Estimates, from a fitted model

Table. ML-estimated lattice constant a [Angstrom].
H1 In1 S1 (I41/a): 5.959
Fe3Si0.1P0.9 (I-4): 9.49
Bi2 Li1 S2 Te2 (R-3m): 4.639
BaCa1.8Sr0.2H8Ce (P42/mmc): 6.083
Sm2MoO6 (samarium molybdenum oxide) (I-4c2): 5.658
KH3Nd4O8 (R-3): 6.77
Na2Dy2Ti3O10 (sodium dysprosium titanium oxide) (I4/mmm): 3.890
ZnMoF6 (zinc molybdenum fluoride) (R-3): 5.082